Surrogate-model predictions

Crystal & Functional & Remark & Result \\
\hline
hexagonal Ru (10$\bar{1}$0)/orthorhombic Li$_2$PdO$_2$ (011) stack & surrogate r²SCAN+rVV10 & this method failed a lab check: work of separation & work of interfacial separation 1.49 J/m2 \\
CoAl(110) on LiYF4(112) (scheelite structure) & surrogate r²SCAN+rVV10 & this method failed a lab check: a work of adhesion's change between two substrates & work of separation (WoS) 0.54 J/m2 \\
cubic CdSe (110)/monoclinic BiSe$_2$ (100) stack & surrogate r²SCAN+rVV10 & - & work of interfacial separation 0.73 J/m2 \\
interface between V (110) and tungsten carbide-type MoC (10$\bar{1}$0) & surrogate r²SCAN+rVV10 & this method has passed no lab check, and failed one on pairs that react & work of separation (WoS) 6.78 J/m2 \\
Pnma YCuS2(100) on Pnma BiCuS2(001) & surrogate r²SCAN+rVV10 & - & work of interfacial separation 0.85 J/m2 \\
interface between Ir (111) and Si-terminated caesium chloride-type RuSi (111) & surrogate r²SCAN+rVV10 & this method has passed no lab check, and failed one on pairs that react & work of separation (WoS) 4.34 J/m2 \\
interface between AgMg (110) and β-NaFeO2-type MgSiN$_2$ (100) & surrogate r²SCAN+rVV10 & this method failed its lab check & work of separation (WoS) 1.68 J/m2 \\
interface between Na (110) and SiO$_2$ (0001) (quartz type) & surrogate r²SCAN+rVV10 & this method failed a lab check: a work of adhesion's change between two substrates & work of separation (WoS) 0.36 J/m2 \\
interface between In (101) and Ti-terminated 211 MAX-type Ti$_2$GaC (0001) & surrogate r²SCAN+rVV10 & this method has passed no lab check, and failed one on pairs that react & work of separation (WoS) 3.19 J/m2 \\
interface between Co (0001) and VSi-terminated A15-type V$_3$Si (001) & surrogate r²SCAN+rVV10 & this method has passed no lab check, and failed one on pairs that react & work of separation (WoS) 4.69 J/m2 \\
orthorhombic Ta$_5$B$_6$ (010)/hexagonal VP (10$\bar{1}$0) stack & surrogate r²SCAN+rVV10 & - & work of interfacial separation 4.44 J/m2 \\
trigonal MgBe$_2$N$_2$ (10$\bar{1}$1)/monoclinic ZrSe$_3$ (001) stack & surrogate r²SCAN+rVV10 & - & work of interfacial separation 0.57 J/m2 \\
cubic Ni$_3$Ge (110)/orthorhombic CaTi$_2$O$_4$ (021) stack & surrogate r²SCAN+rVV10 & - & work of interfacial separation 3.66 J/m2 \\
R-3m CuGaO2(01-12) on C2/m BaBiO3(010) & surrogate r²SCAN+rVV10 & - & work of interfacial separation 1.13 J/m2 \\
P4/nmm Ta2Se(001) on P-31m Ta2N(10-10) & surrogate r²SCAN+rVV10 & - & work of interfacial separation 1.5 J/m2 \\
monoclinic TaAs$_2$ (10$\bar{1}$)/orthorhombic PdSi (101) stack & surrogate r²SCAN+rVV10 & - & work of interfacial separation 1.65 J/m2 \\
hexagonal Hf (10$\bar{1}$0)/cubic Mo$_3$Ge (100) stack & surrogate r²SCAN+rVV10 & - & work of interfacial separation 5 J/m2 \\
cubic ZrRu (100)/fluorite-type NiSi$_2$ (110) stack & surrogate r²SCAN+rVV10 & - & work of interfacial separation 4.26 J/m2 \\
B2 TiTc (100)/orthorhombic FeAl$_3$Si$_2$ (001) stack & surrogate r²SCAN+rVV10 & - & work of interfacial separation 5.23 J/m2 \\
orthorhombic BaI$_2$ (100)/tetragonal CaHCl (001) stack & surrogate r²SCAN+rVV10 & - & work of interfacial separation 0.21 J/m2 \\
cubic InSb (110)/cubic SrSe (100) stack & surrogate r²SCAN+rVV10 & - & work of interfacial separation 0.38 J/m2 \\
hexagonal Mg (0001)/orthorhombic LaAsTe (001) stack & surrogate r²SCAN+rVV10 & this method failed a lab check: work of separation & work of interfacial separation 0.85 J/m2 \\
rhombohedral Bi (0001)/orthorhombic Sr$_2$Nb$_2$O$_7$ (010) stack & surrogate r²SCAN+rVV10 & this method failed a lab check: work of separation & work of interfacial separation 0.33 J/m2 \\
hexagonal LiPd (10$\bar{1}$0)/orthorhombic VB (111) stack & surrogate r²SCAN+rVV10 & - & work of interfacial separation 3.42 J/m2 \\
cubic ScSe (100)/hexagonal GaN (10$\bar{1}$0) stack & surrogate r²SCAN+rVV10 & this method failed a lab check: work of separation & work of interfacial separation 1.6 J/m2 \\
Pm-3m Ti3AlN(110) on P-62m TaN(10-10) & surrogate r²SCAN+rVV10 & - & work of interfacial separation 5.64 J/m2 \\
rhombohedral Sb (01$\bar{1}$5)/α-V$_2$C (010) stack & surrogate r²SCAN+rVV10 & - & work of interfacial separation 2.62 J/m2 \\
P63/mmc AuSn(0001) on I4/mcm Cr5B3(112) & surrogate r²SCAN+rVV10 & - & work of interfacial separation 3.22 J/m2 \\
rhombohedral NaInSe$_2$ (11$\bar{2}$0)/orthorhombic BiF$_3$ (100) stack & surrogate r²SCAN+rVV10 & - & work of interfacial separation 0.82 J/m2 \\
cubic NiMnSb (110)/cubic RbH (110) stack & surrogate r²SCAN+rVV10 & this method failed a lab check: work of separation & work of interfacial separation 1.11 J/m2 \\
bcc Li (110)/hexagonal C (0001) stack & surrogate r²SCAN+rVV10 & - & work of interfacial separation 0.81 J/m2 \\
interface between La (111) and rhombohedral perovskite-type LaAlO$_3$ (10$\bar{1}$0) & surrogate r²SCAN+rVV10 & this method failed a lab check: a work of adhesion's change between two substrates & work of separation (WoS) 1.57 J/m2 \\